Machine-learning estimates, not calculations

Calculations on the B_Hf-Nb_Hf pair in m-HfO2 with surrogate HSE06 (remark: shallow levels aren't counted) yield a (-1/-2) level measured from the valence band maximum of 4.65 eV.
With surrogate HSE06, we obtain for an interstitial Mn atom in the first coordination shell of substitutional S on the N site in wurtzite AlN [P63mc] (remark: shallow levels aren't counted) a thermodynamic charge transition level (+3/+2) from the valence band of 1.31 eV.
With ML-predicted HSE06, we obtain for a nearest-neighbor pair of a Si_i interstitial and I in place of one C atom in 4H-SiC (remark: shallow levels aren't counted) a position of the +3/+2 level above the VBM of 0.86 eV.
Calculations on the first-neighbour pair formed by one W atom in place of a host Ga atom and one Ta atom in place of a host Ga atom in β-Ga2O3 with estimated HSE06 (remark: shallow levels aren't counted) yield a +1/0 level, VBM-referenced of 3.88 eV.
Calculations on a single Sr atom replacing Si and Al on the Si sublattice side by side in α-quartz SiO2 with surrogate HSE06 (remark: shallow levels aren't counted) yield a transition level for +1/0 relative to the VBM of 1.3 eV.
Calculations on a complex of substitutional Zr on the Al site and Sn occupying one Al site at nearest-neighbour separation in theta-Al2O3 with ML-HSE06 (remark: shallow levels aren't counted) yield a transition level for +2/0 relative to the VBM of 4.3 eV.
With ML-HSE06, we obtain for the Sr_Zr-Cu_i complex in monoclinic ZrO2 (remark: shallow levels aren't counted) a (0/-1) level measured from the valence band maximum of 2.78 eV.